Surrogate-model predictions

With ML-predicted DFT-HSE06, we obtain for a nearest-neighbor W(Hf)–Cu(i) pair in m-HfO2 (remark: shallow levels aren't counted) a (1+/0) CTL above the VBM of 4.42 eV.
Calculations on a nearest-neighbor P(Hf)–Re(Hf) pair in monoclinic HfZrO4 (space group No. 7) (an ordered alloy) with estimated DFT-HSE06 (remark: shallow levels aren't counted) yield a (4-/5-) CTL above the VBM of 5.28 eV.
Calculations on Te on O's site next to interstitial O in alpha-quartz SiO2 (space group P3221) with surrogate DFT-HSE06 (remark: shallow levels aren't counted) yield a (2+/1+) CTL above the VBM of 0.89 eV.